Crystal; Theory; Remark; Φ_Bn [eV]
Fe4N(111)/Mg2V2O7(001) interface; ML-r2SCAN+rVV10 with HSE06 band edges; this method failed a lab check; 0.61
Al(111)/BaWO4(101) interface, lattice match 3; ML-r2SCAN+rVV10 with HSE06 band edges; this method failed a lab check; 1.42
I41md TaAs(103) on P21/m TiS3(001); ML-r2SCAN+rVV10 with HSE06 band edges; this method failed a lab check; 0.25
P-3m1 Ta2C(01-11) on Fdd2 Au2O3(100); ML-r2SCAN+rVV10 with HSE06 band edges; this method failed a lab check; 1.24
PdTe2(0001)/InGaAs2(112) [zincblende (110)] interface; ML-r2SCAN+rVV10 with HSE06 band edges; this method failed a lab check; 0.18
Pm-3m CoGa(111) on I4/mcm TlInSe2(110); ML-r2SCAN+rVV10 with HSE06 band edges; this method failed a lab check; 0.04
R-3m Bi(01-12) on P-3m1 HfSe2(0001); ML-r2SCAN+rVV10 with HSE06 band edges; this method failed a lab check; 0.15
TaSi2(10-10)/ScAlO3(100) interface; ML-r2SCAN+rVV10 with HSE06 band edges; this method failed a lab check; 2.05
Ti3Al(0001)/Ba3V2O8(01-12) interface; ML-r2SCAN+rVV10 with HSE06 band edges; this method failed a lab check; 0.72
Sc2C(0001)/SrBi2Ta2O9(100) interface; ML-r2SCAN+rVV10 with HSE06 band edges; this method failed a lab check; 0.73
Mo5Si3(110)/PbF2(111) interface; ML-r2SCAN+rVV10 with HSE06 band edges; this method failed a lab check; 1.92
CoSi(110)/CaB2O4(001) interface, lattice match 2; ML-r2SCAN+rVV10 with HSE06 band edges; this method failed a lab check; 3.15
Cu3Al(100)/RbLuO2(10-14) interface, lattice match 3; ML-r2SCAN+rVV10 with HSE06 band edges; this method failed a lab check; 2.24
PaAs(100)/AlSb(100) interface; ML-r2SCAN+rVV10 with HSE06 band edges; this method failed a lab check; 0.97
Fm-3m DyH2(110) on P41212 MgAs4(100); ML-r2SCAN+rVV10 with HSE06 band edges; "this method failed a lab check; 4f levels left out"; 0.58
TaMoN(001)/Li3NbO4(110) interface; ML-r2SCAN+rVV10 with HSE06 band edges; this method failed a lab check; 0.70
Imm2 Cu2SnTe3(010) on Ia-3 Y2O3(110); ML-r2SCAN+rVV10 with HSE06 band edges; this method failed a lab check; 2.81
TbHg(100)/AlInAs2(112) [zincblende (110)] interface, lattice match 2; ML-r2SCAN+rVV10 with HSE06 band edges; "this method failed a lab check; 4f levels left out"; 0.49
Ag(100)/AlP(110) interface; ML-r2SCAN+rVV10 with HSE06 band edges; this method failed a lab check; 0.85
Ag(110)/LaOS(111) interface; ML-r2SCAN+rVV10 with HSE06 band edges; this method failed a lab check; 1.49
Fm-3m Cu(100) on F-43m BAs(111)A, fit 4; ML-r2SCAN+rVV10 with HSE06 band edges; this method failed a lab check; 1.32
RuO2(100)/PbZrO3(100) interface; ML-r2SCAN+rVV10 with HSE06 band edges; this method failed a lab check; 2.71
ZrN(100)/Bi2O2Se(103) interface; ML-r2SCAN+rVV10 with HSE06 band edges; this method failed a lab check; -0.70
Re(0001)/triclinic HfZrO4(101) [baddeleyite (-101)] interface; ML-r2SCAN+rVV10 with HSE06 band edges; this method failed a lab check; 1.65
Ta2C(0001)/InN(11-20) interface; ML-r2SCAN+rVV10 with HSE06 band edges; this method failed a lab check; -0.82
Nb5Te4(110)/SrUO4(11-20) interface; ML-r2SCAN+rVV10 with HSE06 band edges; this method failed a lab check; 0.59
I41/amd Sn(100) on F-43m BP(110); ML-r2SCAN+rVV10 with HSE06 band edges; this method failed a lab check; 1.41
Fm-3m TiC(100) on Fm-3m MnO(100); ML-r2SCAN+rVV10 with HSE06 band edges; this method failed a lab check; 1.49
Ti2GaN(10-10)/CdO(100) interface; ML-r2SCAN+rVV10 with HSE06 band edges; this method failed a lab check; -1.02
Ru(10-10)/Y3TaO7(010) interface; ML-r2SCAN+rVV10 with HSE06 band edges; this method failed a lab check; 2.10
Fm-3m VH2(110) on Pnnm RuAs2(010); ML-r2SCAN+rVV10 with HSE06 band edges; this method failed a lab check; 0.00
Cmcm SrSn(001) on I-43m Li3NbO4(110); ML-r2SCAN+rVV10 with HSE06 band edges; this method failed a lab check; 0.86